Estimated by a model fitted to DFT

{"compound": "CuAu(101) on Pb-ended PbTiO3(100) (tetragonal perovskite structure)", "method": "estimated r2SCAN+rVV10", "remark": "this method failed a lab check: a work of adhesion's change between two substrates", "work of separation [J/m²]": 0.7}